Estimated by a model fitted to DFT

Crystal; Method; Remark; Work of separation [J/m^2]
Pm-3m CuAu3(110) on F-43m AlAs(110); ML-estimated r2SCAN+rVV10; this method failed a lab check: work of separation; 1.81
film of Gd2BiO2(101) (I4/mmm) on Ni3Sn4(20-1) (C2/m); ML-estimated r2SCAN+rVV10; -; 1.61
P-3m1 Ni2In3(01-11) on R-3c Ni3C(10-14); ML-estimated r2SCAN+rVV10; -; 3.39
film of PtTe(0001) (R-3m) on NbIr3(111) (Pm-3m); ML-estimated r2SCAN+rVV10; -; 2.14
film of MoTe2(001) (P21/m) on Li3N(10-10) (P6/mmm); ML-estimated r2SCAN+rVV10; this method failed a lab check: work of separation; 0.53
P63/mcm Ti5Si3(10-10) on Pna21 MgGeN2(010); ML-estimated r2SCAN+rVV10; this method failed a lab check: work of separation; 3.07
film of TmMg(100) (Pm-3m) on Cs2PbCl6(100) (Fm-3m); ML-estimated r2SCAN+rVV10; this method failed a lab check: work of separation; 1.61
film of CsF(110) (Fm-3m) on MgF2(110) (P42/mnm); ML-estimated r2SCAN+rVV10; -; 0.54
film of TaNi2(001) (I4/mmm) on InTe(111) (Fm-3m); ML-estimated r2SCAN+rVV10; -; 2.24
I41/amd Mo2N(101) on P63/mmc Mg(10-11); ML-estimated r2SCAN+rVV10; -; 3.12
film of SrPd2(111) (Fd-3m) on Ag(110) (Fm-3m); ML-estimated r2SCAN+rVV10; -; 1.8
Li(110) on top of C54-structured TiSi2(111); ML-estimated r2SCAN+rVV10; this method has passed no lab check, and failed one on pairs that react; 1.78
film of Na(110) (Im-3m) on Bi2O2Se(103) (I4/mmm); ML-estimated r2SCAN+rVV10; this method failed a lab check: work of separation; 0.99
Pbcn Rh2S3(100) on I-42d AgGaSe2(101); ML-estimated r2SCAN+rVV10; -; 0.63
film of ZrSiS(001) (P4/nmm) on Ba2OTe(001) (P4/nmm); ML-estimated r2SCAN+rVV10; this method failed a lab check: work of separation; 0.49
film of Al(111) (Fm-3m) on LiF(100) (Fm-3m); ML-estimated r2SCAN+rVV10; this method failed a lab check: work of separation; 0.25
film of HfRu(100) (Pm-3m) on SnF3(100) (Fm-3m); ML-estimated r2SCAN+rVV10; this method failed a lab check: work of separation; 4.04
film of Ag(111) (Fm-3m) on Sr3P4(010) (Fdd2); ML-estimated r2SCAN+rVV10; this method failed a lab check: work of separation; 0.99
I4/mcm W2B(001) on I-4 ZnAl2Se4(001); ML-estimated r2SCAN+rVV10; this method failed a lab check: work of separation; 2.33
film of TaRu(111) (P4/mmm) on Pd3P2S8(0001) (P-3m1); ML-estimated r2SCAN+rVV10; this method failed a lab check: work of separation; 1.26
Fm-3m Rb2Se(110) on I4mm Pb2ZrTiO6(100) [perovskite (110)]; ML-estimated r2SCAN+rVV10; -; 0.94
La(001) on top of HfC(001); ML-estimated r2SCAN+rVV10; this method has passed no lab check, and failed one on pairs that react; 1.92
film of NbGe2(0001) (P6222) on TiAl3(101) (I4/mmm); ML-estimated r2SCAN+rVV10; -; 3.28
Pbam Ru5Si3(100) on P-1 In4Sn3O12(001); ML-estimated r2SCAN+rVV10; this method failed a lab check: work of separation; 2.62